Note: every value here is a machine-learned estimate of the named method's result; none was calculated or measured. Some random noise has been added.

We consider P at a site normally held by O paired with one Ru atom in an interstitial position at nearest-neighbour distance in bixbyite Sc2O3, for which the ML-predicted HSE06 neutral-pair binding energy is about 3.3 eV.
If you need the segregation energy (dopant energy at the best interface site minus that inside the semiconductor) for substitutional Zn at the interface between Mg and Ge(001) (remark: an idealized interface), ML-predicted r2SCAN gives -0.9 eV.
The ML-predicted HSE06 prediction for the binding energy of the nearest-neighbour pair of a single Ca atom replacing Ge and a single Sn atom replacing Ge in Ge (Fd-3m) (remark: all defects neutral) is about 0.52 eV.
Question: For the 1NN complex of Sn at a site normally held by Cd with vanadium on the Cd sublattice in CdTe (F-43m), what is the pair binding energy (energy of the isolated neutral defects minus that of the neutral pair) in ML-predicted HSE06? Answer: 0.8 eV.
For the binding energy of the added interstitial for an interstitial Ag atom attached to a monovacancy with two Al substituted in its first shell in Si (Fd-3m) (remark: all defects neutral), the ML-predicted HSE06 value is 3.4 eV.
ML-predicted HSE06 predicts the defect binding energy (pair and separate parts all uncharged, positive means bound) for the Ca monovacancy next to substitutional Co on the Ca site in fluorite CaF2 to be about 6.46 eV.
Within the ML-predicted r2SCAN approximation, the segregation energy per dopant atom for Ga substituting for Si at the interface of WGe2 on Si(001) (remark: an idealized interface) takes the value -1.1 eV.
This section concerns the Sc interstitial and one Be atom in place of a host Ga atom side by side in Ga2O3, whose defect binding energy (pair and separate parts all uncharged, positive means bound) in ML-predicted HSE06 is 4.72 eV.
Method: ML-predicted r2SCAN; property: relaxed separation energy per unit area; structure: the Au(111)-on-baryte-type BaSO4(100) interface carrying 6.1e14 atoms/cm² of Cl (remark: not checked against measurements); value: 0.1 J/m2.
In ML-predicted r2SCAN, the relaxed interfacial work of separation associated with TiN(001)/MnP-type PtSi(011) with Ti at 11.1 atoms per nm² between film and substrate (remark: not checked against measurements) is 2.8 J/m2.
In the case of the F interstitial at the junction of Nb3Ge (A15) and Si(001) (remark: an idealized interface), the segregation energy per atom (most stable interface position minus a position inside the semiconductor) from ML-predicted r2SCAN is about -1.4 eV.
The ML-predicted HSE06 number for the neutral-pair binding energy of α-quartz SiO2 containing a single H interstitial and the As_O substitutional defect as nearest neighbours is 4.63 eV.
Within ML-predicted HSE06, the pair binding energy (energy of the isolated neutral defects minus that of the neutral pair) for a vacant Ge site as a nearest neighbour of substitutional Be on the Si site in SiGe, ordered as zinc blende (the real alloy is random) comes to about 0.7 eV.
